* Ca3Er2O5Br2 (I4/mmm, #139): ML-HSE (remark: 4f levels left out) predicted energy gap 5.24 eV
* ErAu/GaAs (100) contact: ML-r²SCAN interfacial energy γ -0.29 J m-2
* InSb0.125P0.875/In0.9375Ga0.0625P on In0.875Al0.125As(001): ML-HSE06 with spin–orbit coupling (remark: this method failed a lab check) hole barrier from InSb0.125P0.875 into In0.9375Ga0.0625P 0.12 eV
* NaNbO3/LaAlO3 interface on SrTiO3(001): an ML model of a dielectric-dependent hybrid with spin–orbit coupling (remark: this method failed a lab check) electron barrier from NaNbO3 into LaAlO3 2.07 eV